Estimated by a model fitted to DFT

Compound  Symmetry  Case  Functional  Remark  Result
wurtzite zinc oxide  No. 186  complex formed by a F atom occupying an O lattice site and an interstitial Ni atom (F_O–Ni_i)  ML-estimated HSE06  -  E_bind for F_O[+] + Ni_i[0] → (F_O–Ni_i)[+] (positive if bound) 0.11 eV
garnet YAG  -  diffusion of interstitial N, charge state -3  ML-predicted r²SCAN  -  migration barrier 1.44 eV
β-silicon nitride  -  Te–vacancy pair moving on the N sublattice, charge state +2  ML-r²SCAN  -  migration barrier 4.84 eV
diamond cubic silicon  -  complex formed by a substitutional Pt dopant and a native Si interstitial (Pt_Si–Si_i)  ML-HSE06  -  E_bind for Pt_Si[0] + Si_i[2+] → (Pt_Si–Si_i)[2+] (positive if bound) 1.85 eV
baddeleyite (zirconium dioxide)  -  complex formed by a Zn atom occupying a Zr lattice site and an interstitial Ni atom (Zn_Zr–Ni_i)  ML-estimated HSE06  shallow levels aren't counted  E_CBM - E(0/-) 2.55 eV
hexagonal gallium nitride  -  complex formed by a Nb atom occupying a Ga lattice site and a Zr atom occupying a Ga lattice site (Nb_Ga–Zr_Ga)  ML-predicted HSE06  shallow levels aren't counted  E(3+/2+) - E_VBM 1.57 eV
A-lanthana  -  complex formed by an As atom occupying a La lattice site and a Si atom occupying a La lattice site (As_La–Si_La)  surrogate HSE06  shallow levels aren't counted  E(3-/5-) - E_VBM 4.83 eV
β-gallium(III) oxide  -  diffusion of interstitial N, charge state -3  ML-HSE06  -  migration barrier 1.53 eV
HfSiO4  I41/amd  P on O's site next to Sc on Hf's site  ML-HSE06  shallow levels aren't counted  E(-/2-) - E_VBM 3.52 eV
zinc-blende InP  F-43m  Na on In's site next to Sn on In's site  estimated HSE06  -  E_bind for neutral defects (positive if bound) 1.6 eV
zinc blende gallium arsenide  -  diffusion of interstitial Ge, charge state -2  surrogate HSE06  -  migration barrier 1.14 eV
zinc blende Si0.5Ge0.5  No. 216  complex formed by a P atom occupying a Si lattice site and an interstitial Co atom (P_Si–Co_i), ordered alloy structure  ML-HSE06  -  E_bind for neutral defects (positive if bound) 0.31 eV
monoclinic hafnia  No. 14  complex formed by a F atom occupying an O lattice site and an interstitial C atom (F_O–C_i)  ML-HSE06  -  E_bind for neutral defects (positive if bound) 2.47 eV
h-boron nitride  -  complex formed by a Cd atom occupying a B lattice site and an Y atom occupying a B lattice site (Cd_B–Y_B)  ML-predicted HSE06  -  E_bind for neutral defects (positive if bound) 1.03 eV
rutile titanium dioxide  -  complex formed by a Be atom occupying a Ti lattice site and a Ga atom occupying a Ti lattice site (Be_Ti–Ga_Ti)  surrogate HSE06  -  E_bind for Be_Ti[+] + Ga_Ti[0] → (Be_Ti–Ga_Ti)[+] (positive if bound) 0.65 eV
theta-aluminum oxide  No. 12  complex formed by a N atom occupying an O lattice site and a S atom occupying an O lattice site (N_O–S_O)  ML-HSE06  -  E_bind for n-type limit, EF = Ec (positive if bound) 0.05 eV
4H-silicon carbide  -  complex formed by a Bi atom occupying a C lattice site and a F atom occupying a C lattice site (Bi_C–F_C)  surrogate HSE06  -  E_bind for p-type limit, EF = Ev (positive if bound) -0.71 eV
IGZO (InGaZnO4)  No. 10  complex formed by a Li atom occupying an In lattice site and a Sn atom occupying an In lattice site (Li_In–Sn_In), ordered alloy structure  ML-HSE06  shallow levels aren't counted  E(2+/+) - E_VBM 0.01 eV
bixbyite indium(III) oxide  -  N–vacancy pair moving on the O sublattice, charge state -1  estimated HSE06  -  migration barrier 2.5 eV
ceria (cerium dioxide)  -  complex formed by a Hf atom occupying a Ce lattice site and a Li atom occupying a Ce lattice site (Hf_Ce–Li_Ce)  surrogate HSE06  -  E_bind for Hf_Ce[0] + Li_Ce[3-] → (Hf_Ce–Li_Ce)[3-] (positive if bound) 0.34 eV
TaN  P-6m2  Ag migration by the vacancy mechanism, WC-type, on N's site, paired with a vacancy of N  surrogate r²SCAN  -  migration barrier 5.06 eV
rutile germania  -  diffusion of interstitial Al, charge state +1  estimated HSE06  -  migration barrier 1.14 eV
carbon (C)  No. 227  complex formed by a substitutional S dopant and an interstitial Fe atom (S_C–Fe_i)  ML-HSE06  -  E_bind for S_C[0] + Fe_i[-] → (S_C–Fe_i)[-] (positive if bound) 2.85 eV
wurtzite AlN  P63mc  O on N's site next to interstitial Cr  ML-HSE06  shallow levels aren't counted  E(0/-) - E_VBM 4.98 eV